ML-r²SCAN with HSE06 band edges predicts that the point defect Cd$_{i}$ in cubic GaIn$_3$O$_6$ [Ia$\bar{3}$, No. 206] (at the allowed chemical potentials that minimize its formation energy) (remark: further charges may be stable) has a formation energy (E$_F$ = E$_g$/2) of 1.4 eV.

ML-r²SCAN with HSE06 band edges predicts that the point defect P$_{S}$ in hexagonal AlS$_7$Y$_3$Zn [P6$_3$, No. 173] (at the allowed chemical potentials that minimize its formation energy) (remark: further charges may be stable) has a formation energy (E$_F$ = E$_g$/2) of 1.4 eV.

ML-r²SCAN with HSE06 band edges gives the point defect Nb$_{i}$ in monoclinic manganese niobate [P2$_1$/c, No. 14] (at the allowed chemical potentials that minimize its formation energy) (remark: further charges may be stable) a formation energy (E$_F$ = E$_g$/2) of 0.9 eV.

ML-r²SCAN+rVV10 with HSE06 band edges predicts that the point defect V$_{Sr}$ in tetragonal Ag$_2$S$_4$SrTi [I$\bar{4}$2m, No. 121] (at the allowed chemical potentials that minimize its formation energy) (remark: further charges may be stable) has a formation energy (E$_F$ = E$_g$/2) of -0.2 eV.

ML-r²SCAN with HSE06 band edges gives the point defect La$_{Ru}$ in orthorhombic Ag$_2$BaO$_7$RuTi [Pnma, No. 62] (at the allowed chemical potentials that minimize its formation energy) (remark: further charges may be stable) a formation energy (E$_F$ = E$_g$/2) of 3.5 eV.

ML-r²SCAN with HSE06 band edges gives F on S's site in CaSc2S4 [Fd-3m] (in the growth that favours it most) (remark: further charges may be stable) a formation energy (E$_F$ = E$_g$/2) of 0.2 eV.

ML-r²SCAN with HSE06 band edges gives the point defect V$_{Cd}$ in triclinic CdHgSeTe [P1, No. 1] (at the allowed chemical potentials that minimize its formation energy) (remark: further charges may be stable) a formation energy (E$_F$ = E$_g$/2) of 1.2 eV.

ML-r²SCAN with HSE06 band edges predicts that the point defect Co$_{Pd}$ in tetragonal P$_4$PdSi$_3$ [I$\bar{4}$2m, No. 121] (at the allowed chemical potentials that minimize its formation energy) (remark: further charges may be stable) has a formation energy (E$_F$ = E$_g$/2) of 0.5 eV.

ML-r²SCAN with HSE06 band edges predicts that the point defect Ru$_{Ga}$ in tetragonal GaO$_6$SbSr$_2$ [I4/m, No. 87] (at the allowed chemical potentials that minimize its formation energy) (remark: further charges may be stable) has a formation energy (E$_F$ = E$_g$/2) of -0.4 eV.

ML-r²SCAN with HSE06 band edges predicts that the point defect Sc$_{Zn}$ in rhombohedral As$_4$Ga$_4$SZn [R3m, No. 160] (at the allowed chemical potentials that minimize its formation energy) (remark: further charges may be stable) has a formation energy (E$_F$ = E$_g$/2) of 1.4 eV.

ML-r²SCAN with HSE06 band edges gives the point defect Mn$_{Mg}$ in majindeite (Mg$_2$Mo$_3$O$_8$) (at the allowed chemical potentials that minimize its formation energy) (remark: further charges may be stable) a formation energy (E$_F$ = E$_g$/2) of 0.0 eV.

ML-r²SCAN with HSE06 band edges predicts that the point defect Al$_{Zr}$ in orthorhombic BZO [Pbam, No. 55] (at the allowed chemical potentials that minimize its formation energy) (remark: further charges may be stable) has a formation energy (E$_F$ = E$_g$/2) of 0.5 eV.

ML-r²SCAN with HSE06 band edges gives the point defect H$_{i}$ in monoclinic HZO [P2$_1$, No. 4] (at the allowed chemical potentials that minimize its formation energy) (remark: further charges may be stable) a formation energy (E$_F$ = E$_g$/2) of 1.0 eV.

an ML model of the study of a defect (r²SCAN, against HSE06's band edges) predicts that Zn on Ga's site in GaAs [F-43m] (remark: further charges may be stable) has an energy of formation of the defect with the Fermi energy at the gap centre, in the growth limit that favours it of -0.2 eV.

an ML model of the study of a defect (r²SCAN+rVV10, against HSE06's band edges) gives the point defect S$_{i}$ in monoclinic Al$_2$P$_4$Sr$_3$ [C2/c, No. 15] (remark: further charges may be stable) an energy of formation of the defect with the Fermi energy at the gap centre, in the growth limit that favours it of 1.8 eV.

ML-r²SCAN with HSE06 band edges gives the point defect Mo$_{Ge}$ in trigonal germania [P3$_1$21, No. 152] (at the allowed chemical potentials that minimize its formation energy) (remark: further charges may be stable) a formation energy (E$_F$ = E$_g$/2) of 0.3 eV.

ML-r²SCAN with HSE06 band edges predicts that the point defect Sr$_{Hf}$ in monoclinic HfNpS$_6$Sr$_2$ [P2$_1$/c, No. 14] (at the allowed chemical potentials that minimize its formation energy) (remark: further charges may be stable) has a formation energy (E$_F$ = E$_g$/2) of 1.7 eV.

ML-r²SCAN with HSE06 band edges gives the point defect H$_{i}$ in tetragonal calcium orthogermanate [I4/mmm, No. 139] (at the allowed chemical potentials that minimize its formation energy) (remark: further charges may be stable) a formation energy (E$_F$ = E$_g$/2) of 1.2 eV.

an ML model of the study of a defect (r²SCAN, against HSE06's band edges, with one trapped carrier's self-interaction removed) gives the point defect Ni$_{Ge}$ in chalcopyrite magnesium germanium arsenide (remark: further charges may be stable) an energy of formation of the defect with the Fermi energy at the gap centre, in the growth limit that favours it of 2.0 eV.

ML-r²SCAN with HSE06 band edges predicts that the point defect K$_{Ba}$ in tetragonal Ba$_2$FInO$_3$ [P4/nmm, No. 129] (at the allowed chemical potentials that minimize its formation energy) (remark: further charges may be stable) has a formation energy (E$_F$ = E$_g$/2) of -0.2 eV.

an ML model of the study of a defect (r²SCAN, against HSE06's band edges, with one trapped carrier's self-interaction removed) gives the point defect H$_{i}$ in tetragonal Ba$_3$Bi$_4$Br$_8$I$_4$Sr$_9$ [P4/mmm, No. 123] (remark: further charges may be stable) an energy of formation of the defect with the Fermi energy at the gap centre, in the growth limit that favours it of 1.0 eV.

ML-r²SCAN+rVV10 with HSE06 band edges predicts that the point defect C$_{As}$ in monoclinic As$_3$Cd$_2$Ge$_2$P [C2, No. 5] (at the allowed chemical potentials that minimize its formation energy) (remark: further charges may be stable) has a formation energy (E$_F$ = E$_g$/2) of 2.5 eV.

ML-r²SCAN with HSE06 band edges predicts that the point defect Al$_{Ga}$ in tetragonal strontium gallium tantalate [I4/m, No. 87] (at the allowed chemical potentials that minimize its formation energy) (remark: further charges may be stable) has a formation energy (E$_F$ = E$_g$/2) of 0.0 eV.

ML-r²SCAN+rVV10 with HSE06 band edges gives Cd on Zn's site in ZnCd3Se4 [P-43m] (in the growth that favours it most) (remark: further charges may be stable) a formation energy (E$_F$ = E$_g$/2) of 0.0 eV.

ML-r²SCAN with HSE06 band edges gives interstitial O in Hf24GeSi7O64 [P-42m] (in the growth that favours it most) (remark: further charges may be stable) a formation energy (E$_F$ = E$_g$/2) of 1.8 eV.

ML-r²SCAN with HSE06 band edges gives the point defect Mn$_{Mg}$ in tetragonal magnesium selenide [I$\bar{4}$2m, No. 121] (at the allowed chemical potentials that minimize its formation energy) (remark: further charges may be stable) a formation energy (E$_F$ = E$_g$/2) of 0.0 eV.

ML-r²SCAN with HSE06 band edges gives the point defect In$_{Y}$ in triclinic O$_{10}$Si$_3$SrY$_2$ [P$\bar{1}$, No. 2] (at the allowed chemical potentials that minimize its formation energy) (remark: further charges may be stable) a formation energy (E$_F$ = E$_g$/2) of 0.2 eV.

ML-r²SCAN with HSE06 band edges gives antisite Cu on the Ga sublattice in AsCuGa2S2 [I-4m2, #119] (in the growth that favours it most) (remark: further charges may be stable) a formation energy (E$_F$ = E$_g$/2) of 0.8 eV.

ML-r²SCAN with HSE06 band edges gives the point defect N$_{O}$ in monoclinic MgO$_6$Sr$_2$U [P2$_1$/c, No. 14] (at the allowed chemical potentials that minimize its formation energy) (remark: further charges may be stable) a formation energy (E$_F$ = E$_g$/2) of 3.4 eV.

ML-r²SCAN+rVV10 with HSE06 band edges predicts that the point defect Bi$_{Te}$ in trigonal ScSiTe$_3$ [P$\bar{3}$1m, No. 162] (at the allowed chemical potentials that minimize its formation energy) (remark: further charges may be stable) has a formation energy (E$_F$ = E$_g$/2) of 1.7 eV.

ML-r²SCAN+rVV10 with HSE06 band edges predicts that Se vacancy in Mg5SeS4 [P3m1] (in the growth that favours it most) (remark: further charges may be stable) has a formation energy (E$_F$ = E$_g$/2) of 0.8 eV.

ML-r²SCAN with HSE06 band edges predicts that interstitial H in ZnSeO3 [R-3c] (in the growth that favours it most) (remark: further charges may be stable) has a formation energy (E$_F$ = E$_g$/2) of 1.3 eV.